Machine-learning estimates, not calculations

formula; space group; case; method; remark; result
wurtzite AlN; P63mc; Sn_Al-V_N pair; ML-predicted HSE06; shallow levels aren't counted; ε(0/-1) − E_V 4.55 eV
4H-SiC; -; nearest-neighbour configuration of a single C vacancy and substitutional P on the C site; estimated HSE06; shallow levels aren't counted; 0/-1 level, VBM-referenced 2.23 eV
theta-Al2O3; -; complex of S substituting for O and a vanadium interstitial defect; ML-predicted HSE; shallow levels aren't counted; charge-state transition level (2+/4+) referenced to the VBM 0.46 eV
beta-Ga2O3; No. 12; interstitial Cu next to interstitial vanadium; estimated HSE; shallow levels aren't counted; (+2/+1) double donor level above the valence band 3.51 eV
diamond cubic Si; Fd-3m; substitutional P on the Si sublattice paired with interstitial Cr; ML-estimated HSE06; shallow levels aren't counted; position of the +2/+1 level above the VBM 0.57 eV
HfO2; Pca21; Mg substituting for Hf next to a Cu atom at an interstitial site; estimated HSE06; shallow levels aren't counted; thermodynamic -1/-3 level above the valence band 5.37 eV